Values estimated by a neural network for real and hypothetical materials (not calculations):

When silicon aluminum lutetium oxynitride glass (Al/(Si+Al+Lu) = 0.38, Lu/(Si+Al+Lu) = 0.23, N/(N+O) = 0.35) is calculated with ML-r²SCAN+rVV10 (remark: a learned potential made the glass), the mean coordination of the cations is 4.57.

We ran ML-r²SCAN+rVV10 on Ge0.39Zn0.37In0.17Sn0.07O1.545 glass (remark: a learned potential made the glass) and found that its mean coordination of the cations is 4.71.

When silicon aluminum oxynitride glass (Al/(Si+Al) = 0.33, N/(N+O) = 0.63) is calculated with ML-r²SCAN+rVV10 (remark: a learned potential made the glass), the mean coordination of the cations is 4.08.

We ran ML-r²SCAN+rVV10 on Hf0.53Zr0.28Ge0.19O2 glass (remark: a learned potential made the glass) and found that its mean coordination of the cations is 6.07.

We ran ML-r²SCAN+rVV10 on In0.75Zn0.13W0.12O1.615 glass (remark: a learned potential made the glass) and found that its mean coordination of the cations is 5.48.

When La0.54Si0.27P0.19O1.825 glass is calculated with ML-r²SCAN+rVV10 (remark: a learned potential made the glass), the mean coordination of the cations is 5.83.

We ran ML-r²SCAN+rVV10 on Zn0.63Hf0.37O1.37 glass (remark: a learned potential made the glass) and found that its mean coordination of the cations is 4.97.

When hafnium titanium oxynitride glass (Ti/(Hf+Ti) = 0.43, N/(N+O) = 0.18) is calculated with ML-r²SCAN+rVV10 (remark: a learned potential made the glass), the mean coordination of the cations is 5.93.